Formula & Symmetry & Functional & ab-plane effective electron mass [m₀] \\
\hline
K$_3$AtBr$_2$ & P-3m1, No. 164 & ML-r2SCAN+rVV10 & 0.36 \\
LiTlO$_2$ & R-3m, No. 166 & ML-r2SCAN & 0.29 \\
LiRbZrF6 & P-31c & ML-r2SCAN & 14.3 \\
β-strontium aluminate & P6$_3$, No. 173 & ML-r2SCAN & 0.45 \\
K3PO3Se & R3c & ML-r2SCAN & 0.50 \\
K4LiF5 & R-3c & ML-r2SCAN+rVV10 & 0.61 \\
KCu$_3$O$_2$ & P-3m1, No. 164 & ML-r2SCAN & 0.80 \\
K$_2$RbCdH$_5$ & R3, No. 146 & ML-r2SCAN & 0.71 \\
Zr2FePdSn2 & I-42d & ML-r2SCAN & 0.95 \\
BaGeIrO$_6$ & P312, No. 149 & ML-r2SCAN & 2.29 \\
HgAs$_2$ & R3m, No. 160 & ML-r2SCAN+rVV10 & 0.183 \\
LN (LiNbO$_3$) & P4mm, No. 99 & ML-r2SCAN & 0.33 \\
CdZrBr$_6$ & P-31c, No. 163 & ML-r2SCAN+U+rVV10 & 3.2 \\
InZn$_2$PN$_4$ & I-42m, No. 121 & ML-r2SCAN & 0.249 \\
Os4Al4Ge3 & P-4c2 & ML-r2SCAN & 1.03 \\
K$_2$FeGeF$_6$ & R-3, No. 148 & ML-r2SCAN+U & 1.66 \\
CaCuMg$_{14}$O$_{16}$ & P4/mmm, No. 123 & ML-r2SCAN & 6.5 \\
Sc$_3$RhS$_6$ & R-3, No. 148 & ML-r2SCAN & 1.11 \\
TbY$_{3}$C$_{2}$Se$_{2}$ & P3m1 & ML-r2SCAN & 0.241 \\
CsLuSe$_2$ & R-3m, No. 166 & ML-r2SCAN+rVV10 & 0.41 \\
Bi$_3$SeBr$_7$ & P4$_2$/mnm, No. 136 & ML-r2SCAN+rVV10 & 0.38 \\
ZnMnCl$_6$ & R-3, No. 148 & ML-r2SCAN+U & 3.6 \\
CdInSbS & R3m, No. 160 & ML-r2SCAN+rVV10 & 0.095 \\
BeScSbSe & R3m, No. 160 & ML-r2SCAN+rVV10 & 0.50 \\